Output of a DFT surrogate (not calculations):

According to ML-r2SCAN, Ag2 O7 Si1 Sn1 Te1 (Cmmm) has a static dielectric constant ε$_0$ of 17.0.

According to ML-r2SCAN+U and HSE06, Ni1 O10 P2 Zr2 (P2$_1$) has a static dielectric constant ε$_0$ of 9.6.

According to ML-r2SCAN and r2SCAN+rVV10, Ca4 Cd3 P8 Sr4 Zn1 (P6$_3$/mmc) has a static dielectric constant ε$_0$ of 17.7.

At the ML-r2SCAN and HSE06 level, Al1 Cl1 H4 Na2 O4 (P4/nmm) shows a static dielectric constant ε$_0$ of 5.46.

At the ML-r2SCAN level, Cu2 Ga2 Se3 Te1 (C2) shows a static dielectric constant ε$_0$ of 12.4.

At the ML-PBEsol+U level, O10 Sr2 W3 (P2$_1$/m) shows a static dielectric constant ε$_0$ of 33.4.

At the ML-r2SCAN level, Ba4 Mg1 S4 Se1 (I4/m) shows a static dielectric constant ε$_0$ of 14.7.

At the ML-r2SCAN and r2SCAN+rVV10 level, Bi3 In3 K2 Te10 (C2) shows a static dielectric constant ε$_0$ of 25.0.